Neural-network predictions for possibly hypothetical materials:

Sr3AlTl4Fe in Cmcm by ML-r²SCAN -> ε2^inter(2 eV) 19.9
Ca3MnTe2Se2 in C2 by ML-r2SCAN+rVV10 and HSE06 -> highest longitudinal piezoelectric constant e 0.34 C/m²